C11H15N5OS2 (P-1), H on O's site; ML-r2SCAN with HSE06 band edges (remark: further charges may be stable); transition level above valence band (0/-1): 2.70 eV
LiRh(CO3)2 (R-3); ML-DFT-r2SCAN; mean electron mass: 3.7 m_e